amorphous Ta–Ge–O–N (21.3 at.% Ta, 11 at.% Ge, 52.8 at.% O and 14.9 at.% N) | ML-DFT (r2SCAN) (remark: a learned potential made the glass) | estimated bandgap with tail states: 2.73 eV
chalcopyrite-type BeSiP₂, Be monovacancy (V_Be), in the growth that favours it most | ML-r2SCAN with HSE06 band edges (remark: further charges may be stable) | formation energy with the Fermi level at midgap: 2.44 eV
Fm-3m CdF₂(110) deposited on P4/mmm NbRu(101) | ML-r2SCAN+rVV10 (remark: this method failed a lab check) | work of interfacial separation: 2.42 J m⁻²
BiBaCsO₄ [I4mm, tetragonal] | ML-r2SCAN+rVV10 | G-modulus: 35.0 GPa
amorphous La₄H (2.074 g/cc) | ML-r2SCAN+rVV10 (remark: a learned potential made the glass) | formation energy: -0.15 eV/atom
Li₁₂MgFe₃H₄P₈O₃₂ [P-1, triclinic] | ML-r2SCAN+U and HSE06 | low-frequency dielectric constant: 7.4
Pd3Pt3SbSi2 [P-6], (11-21) surface | an ML model of the study of adsorption in HSE06 (starting from r2SCAN's structures) | oxygen adsorption energy calculated with the HSE06 hybrid functional: 0.46 eV
RuBi₂Ba₃O₉ [P-3c1, trigonal] | ML-DFT (r2SCAN) | estimated Eg: 0.00 eV
Pd(001)/Si-terminated FeSi-type CoSi(111) | ML-r2SCAN+rVV10 (remark: this method failed a lab check) | work of separation (WoS): 4.02 J m⁻²
BaGa2Se4 [Cccm], (100) surface | ML-DFT (r2SCAN) | surface energy γ: 0.31 J m⁻²
a-Ac₀.₇Y₀.₃O₁.₂₉N₀.₁₄ gate dielectric on 4H-SiC | ML-r2SCAN with hybrid band edges (remark: a learned potential made the glass; this method failed a lab check) | electron barrier height: -0.20 eV
ScAsS3 [Pnma], Mg on Sc's site, in the growth that favours it most | ML-r2SCAN+rVV10 with HSE06 band edges (remark: further charges may be stable) | formation energy with the Fermi level at midgap: 0.64 eV
CaMn2GeN4 [P1] | ML-DFT (r2SCAN) | bare plasma frequency ωpl: 0.99 eV
Fm-3m TbAs(100) on a Pnma GdScO₃(001) substrate | ML-r2SCAN+rVV10 with HSE06 band edges (remark: this method failed a lab check; 4f levels left out) | n-type Schottky barrier height: 3.11 eV
NbTiInO₆ [P-31c, trigonal] | ML-DFT (r2SCAN) | electron band mass: 1.32 m_e
In₀.₄₃₇₅Al₀.₅₆₂₅As₀.₂₅P₀.₇₅/In₀.₁₂₅Ga₀.₈₇₅As₀.₆₈₇₅Sb₀.₃₁₂₅ heterostructure, coherently strained to (001)-oriented AlAs₀.₇₅P₀.₂₅ | ML-HSE06 + spin-orbit coupling (remark: this method failed a lab check) | CBO (second layer − the first layer): -0.12 eV
I4₁/a ZrGeO₄(112) deposited on R-3 ZnPtF₆(01-12) | ML-r2SCAN+rVV10 (remark: this method failed a lab check) | work of interfacial separation: 1.03 J m⁻²
CaNpO4 [Cmmm] | ML-r2SCAN+U | electron band mass: 4.1 m_e
Ga₃InAs₄ [P3m1, trigonal], As on the Ga site (As_Ga) | ML-hybrid DFT (HSE06) (remark: further charges may be stable) | trap level Et − Ev (+/0): 0.57 eV
ZnAu₂Ag₈ [C2/m, monoclinic] | ML-DFT (r2SCAN) | average linear thermal expansivity at T = 300 K: 20.0 ppm/K
PtHfGe [Pnma, orthorhombic] | ML-DFT (r2SCAN) | estimated Eg: 0.00 eV
ScCoO3 [Pm-3m] | ML-r2SCAN+U | low-frequency dielectric constant: 55.5
Pt(111) on TaB(111) (CrB structure) | ML-r2SCAN+rVV10 (remark: this method failed a lab check) | work of separation (WoS): 5.00 J m⁻²
Sr₃BSbN₂ [P2₁2₁2₁, orthorhombic] | ML-GW (G₀W₀@HSE06) | estimated Eg: 2.65 eV
Mn₃NbSi₂ [P4/mmm, tetragonal] | ML-DFT (r2SCAN) | B0: 159 GPa
Hf3TcAl2 [P-3m1], (01-13) surface | ML-DFT (r2SCAN) | work function: 4.14 eV
amorphous SiO₂–HfO₂ dielectric stack incorporating a layer of B–Eu–O with cation fractions of 75% B and 25% Eu | ML-DFT (r2SCAN) (remark: a learned potential made the glass; this method failed a lab check; the HfO2 is largely crystalline) | Vth shift: -0.270 V
RhTe₂/O-terminated diamond(001) interface | ML-DFT (r2SCAN) | areal energy density of the interface: -0.87 J m⁻²
amorphous Ge–O–N (37.2 at.% Ge, 39.6 at.% O and 23.2 at.% N) | ML-DFT (r2SCAN) (remark: a learned potential made the glass) | estimated bandgap with tail states: 2.48 eV
pyrite-type rhodium(IV) oxide | ML-DFT (r2SCAN) | bare plasma frequency ωpl: 2.64 eV
Ga₂Gd₄O₉ [P2₁/c, monoclinic] | ML-r2SCAN+U | electron band mass: 0.49 m_e
SnGa₄In(2-1-12) surface [P-31m, trigonal] | ML-DFT (r2SCAN) | surface energy γ: 0.41 J m⁻²